At the ML-r2SCAN+rVV10 with HSE06 band edges level, monolayer arsenene on MoSi2(110) (remark: this method failed a lab check) shows an electron barrier of 0.7 eV.

At the ML-r2SCAN+rVV10 with HSE06 band edges level, the Bi(01-12)/1L-ZrNCl junction (remark: this method failed a lab check) shows an electron barrier of 0.2 eV.